Output of a DFT surrogate for possibly hypothetical materials (not simulated directly):

[ML-r²SCAN] Li2ThTeO6 (Fm-3m) (remark: without LO-TO splitting): highest phonon wavenumber at q = 0 (without LO–TO splitting) = 788 cm-1
[ML-r2SCAN with HSE06 band edges] Si(100) covered by ZrTe3, with interfacial Ge (remark: this method failed a lab check): Schottky barrier Φn = 0.3 eV
[ML-r2SCAN+U] FrCrMo2O8 (C2/m): effective mass of electrons = 3 m_0
[ML-r²SCAN] (001) Pb7PdEr16O40 surface (Amm2): surface energy σ = 1.2 J/m²
[ML-r2SCAN+rVV10] a-As40Ge12Se48 (remark: a learned potential made the glass): E = 17 GPa
[ML-r²SCAN] C4Co85P11 metallic glass (remark: a learned potential made the glass): density ρ = 8.4 g/cm^3
[ML-r²SCAN] Hg impurity in Ni at T = 800 K: ΔG_seg (bulk → GB) = -0.8 eV
[ML-r²SCAN] Fe impurity in Cu at T = 600 K: ΔG_seg (bulk → GB) = -0.1 eV
[ML-HSE06+SOC] In0.4375Al0.1875Ga0.375As/InP0.6875Sb0.3125 on GaSb(110) (remark: this method failed a lab check): conduction band discontinuity ΔEc (positive if higher in InP0.6875Sb0.3125) = 0.3 eV
[ML-r²SCAN] Ge5SiO12 (P-1): mh* = 1.8 m_0
[ML-r2SCAN with HSE06 band edges] Li7TaO6 (R3), Cl on O's site, in the growth that favours it most (remark: further charges may be stable): formation energy with the Fermi level at midgap = 0.9 eV
[ML-r2SCAN+rVV10 with HSE06 band edges] Pnna BiNbO4(110)/Cmc2_1 Ca3Ti2O7(110) interface, coincidence cell 2: valence band discontinuity ΔEv (positive if higher in BiNbO4) = 0.0 eV
[ML-r²SCAN] CaAu2Ga2 (P1): predicted bandgap energy = 0.0 eV
[ML-r2SCAN+rVV10 with HSE06 band edges] monolayer WSSe (S side down) on Cu3Au(111) (remark: this method failed a lab check): Schottky barrier Φn = 0.5 eV
[ML-r²SCAN] Ba2SrGa2N4 (C222_1) (remark: without LO-TO splitting): highest phonon wavenumber at q = 0 (without LO–TO splitting) = 647 cm-1
[ML-r2SCAN+U] ScCrAsO6 (P4_2nm): formation energy per atom = -2.3 eV atom⁻¹
[ML-r²SCAN] SrIn14TcO24 (P-1): total (electronic + ionic) dielectric constant = 16
[ML-r²SCAN] trititanium pentoxide (Ti3O5) (C2/m), (001) facet: r2SCAN Ead(CO) = -0.7 eV
[ML-r2SCAN+U] KSc2Zn2Ag3F14 (Imm2): mh* = 16 m_0
[ML-r²SCAN] (110) Ag6CrSiO8 surface (I4_1/amd): surface energy σ = 0.6 J/m²
[ML-HSE06+SOC] AlP0.1875Sb0.8125/Al0.875Ga0.125As0.8125P0.1875 on GaSb(001) (remark: this method failed a lab check): conduction band discontinuity ΔEc (positive if higher in Al0.875Ga0.125As0.8125P0.1875) = -0.5 eV
[ML-r2SCAN+U] (11-1) monoclinic neodymium niobate surface: surface energy σ = 1.1 J/m²
[ML-r2SCAN+rVV10 with HSE06 band edges] TiN(001)/SnO2(110) (rutile structure) interface: Schottky barrier Φn = -0.6 eV
[ML-HSE06+SOC] In0.9375Ga0.0625As/Al0.125Ga0.875As0.625Sb0.375 heterostructure on a (001) In0.375Al0.625As substrate (remark: this method failed a lab check): conduction band discontinuity ΔEc (positive if higher in Al0.125Ga0.875As0.625Sb0.375) = 0.7 eV